crystal & space group & case & functional & remark & result \\
\hline
AlB$_2$ & P6/mmm & paired B-on-Al and Al-on-B antisites, charge: 0 & ML-r2SCAN & - & defect formation energy E$_{form}$ of a closely spaced antisite pair 4.53 eV \\
Au(001) on TiN(110) (rock salt structure) & - & - & ML-r²SCAN+rVV10 & this method failed a lab check & work of separation 2.41 J m-2 \\
AgZn$_3$GaS$_5$ & P1 & Fe incorporated on the Zn sublattice, in the growth environment that most promotes this defect & ML-r²SCAN with HSE06 band edges & further charges may be stable & E$_{form}$ (E$_F$ at midgap) 0.14 eV \\
LiZn4P3 & R-3m & (0001) surface, from the bulk band edges & ML-HSE06 & - & valence band maximum below the vacuum level 3.61 eV \\
TaPdTe$_5$ in bilayer form & - & - & ML-r²SCAN+rVV10 & this method failed a lab check & work of separation 0.351 J m-2 \\
a-Sn$_{0.9}$Zr$_{0.1}$O$_2$ in contact with SiGe & - & - & ML-r²SCAN with hybrid band edges & a learned potential made the glass; this method failed a lab check & electron barrier height -0.97 eV \\
Ba$_2$Sr$_2$Ca$_4$Se$_7$S & P$\bar{1}$ & - & ML-r²SCAN+rVV10 & - & formation energy per atom -2.35 eV atom⁻¹ \\
Sc$_6$Al$_3$Ag$_6$Te$_{12}$Se$_4$ & R3m & - & ML-HSE06 & - & estimated energy band gap 0.00 eV \\